| formula | symmetry | case | method | remark | result |
|---|---|---|---|---|---|
| WBNH glass (atomic ratio W:B:N:H = 29:55:7:9, 2.339 g/cm3) | - | - | ML-r²SCAN+rVV10 | a learned potential made the glass | ΔEf 0.07 eV per atom |
| ordered Zr₀.₇₅Ti₀.₂₅O₂ | I-42m | Zr-site Mg | ML-r²SCAN with HSE06 band edges | further charges may be stable | (0/−1) defect level above the top of the valence band 0.99 eV |
| terbium ruthenate | Fd-3m | temperature: 300 | ML-r2SCAN meta-GGA | - | r2SCAN-BTE orientationally averaged lattice thermal conductivity at 300 K in the isotopically pure limit 4.8 W/m·K |
| Sr₂Cu₂MgF₁₂ | P-1 | - | ML-r²SCAN+U | - | shear modulus 30.9 GPa |
| thallium(I) oxalate (010) | Pbam | from the bulk band edges | ML-r2SCAN meta-GGA | - | ionisation energy 5.61 eV |
| KInTe₂ | R-3m | - | ML-r2SCAN meta-GGA | - | r2SCAN-BTE orientationally averaged lattice thermal conductivity at 300 K in the isotopically pure limit 1.26 W/m·K |
| Na₅Hf₁₀C₃N₁₂ | R3m | - | ML-r2SCAN meta-GGA | - | orientation-averaged linear expansion coefficient α(300 K) 8.9 ppm/°C |
| Ta₂Ni/AlN (10-10) | - | - | ML-r2SCAN meta-GGA | - | interface energy 2.46 J/m^2 |
| MnAl₄Te₈ | R-3m | - | ML-r²SCAN+rVV10 | - | ωp 1.82 eV |
| BeCdSi₂As₄ | I-4 | Cd-site Dy | an ML model of the study of a defect (r²SCAN, against HSE06's band edges) | further charges may be stable | energy of formation of the defect with the Fermi energy at the gap centre, in the growth limit that favours it 2.44 eV |
| CoPt₂Al₂ | Cmmm | - | ML-r2SCAN meta-GGA | - | ωp 5.34 eV |
| KHf₄AlAsPt₂ (11-20) | P-31m | - | ML-r2SCAN meta-GGA | - | work function 3.48 eV |